Estimates for ideal, clean interfaces

1. I4/mmm Pa(110) on Pnma Sb2S3(100): ML-predicted r²SCAN+rVV10 (remark: this method failed a lab check: work of separation) work of separation W_sep 3.3 J/m^2
2. monoclinic As2Se3 (010) deposited on cubic NaBr (100): ML-predicted r²SCAN+rVV10 work of separation W_sep 0.3 J/m^2
3. cubic CuI (111)A deposited on cubic GaSb (111)A: ML-predicted r²SCAN+rVV10 work of separation W_sep 0.5 J/m^2
4. Fm-3m Al(111) on Cmcm TaB(010): ML-predicted r²SCAN+rVV10 work of separation W_sep 4 J/m^2
5. hexagonal Tm (10-10) deposited on monoclinic HfTe3 (001): ML-predicted r²SCAN+rVV10 work of separation W_sep 2.1 J/m^2
6. cubic TaN (100) deposited on orthorhombic TlI (001): ML-predicted r²SCAN+rVV10 (remark: this method failed a lab check: work of separation) work of separation W_sep 0.8 J/m^2